Estimates only: a machine-learned model predicted what each named method would give, and no value below is a calculation or measurement. Some random noise has been added.

If ML-estimated HSE06 is used for the nearest-neighbour configuration of the Cu-on-N substitution and a single Au atom replacing N in Si2N2O (Cmc21), the resulting pair stabilization energy (energy saved by combining two neutral defects into a neutral complex) is 1.4 eV.
In the ML-estimated HSE06 description of a single Hf interstitial and Bi substituting for O on neighbouring sites in LaAlO3, the pair binding energy (neutral charge states, negative if unbound) is 4.6 eV.
The ML-estimated HSE06 value of the association energy (energy released on pairing, with all species neutral) for substitutional Si on the Mo site and Bi occupying one Te site side by side in monolayer MoTe2 is about 0.8 eV.
Using ML-estimated r2SCAN+rVV10, we find that the interfacial work of separation for an interface holding an amount of H equivalent to 0.75 ML between Bi(0001) and ζ-Fe2N-type Mo2C(111) (remark: this method has passed no lab check, and failed one on pairs that react) is 1.44 J/m².
Turning to In(101) in contact with Sr-ended cubic perovskite-type SrVO3(001) across an interface containing B at 3/4 monolayer coverage (remark: this method has passed no lab check, and failed one on pairs that react), the ML-estimated r2SCAN+rVV10 interfacial work of separation amounts to 0.85 J/m2.
The value we adopt for the ML-estimated r2SCAN interfacial dopant segregation energy of the Pt2Si/Si(110) interface with the Na_i defect (remark: an idealized interface) is -0.9 eV.
The ML-estimated HSE06 value of the defect-pair binding energy for polar orthorhombic HfO2 containing Bi at a site normally held by O and the Pd interstitial as nearest neighbours (remark: all defects neutral) is about 4.02 eV.
With ML-estimated HSE06, the defect-pair binding energy for an interstitial O atom immediately neighbouring substitutional Bi on the Ge site in SiGe (remark: all defects neutral) is 0.23 eV.
We report the ML-estimated r2SCAN relaxed film-substrate work of separation for a film of K(110) on Ta2C(01-11) (anti-CdI2 structure) with 8.2e14 C atoms per square centimetre at the interface (remark: not checked against measurements) as about 1.41 J/m2.
